Values estimated by a neural network for possibly hypothetical materials (not calculations)

Crystal & Symmetry & Functional & Shear modulus [GPa] \\
\hline
VP$_{4}$O$_{12}$ & P$\bar{1}$ & ML-r2SCAN+U & 28 \\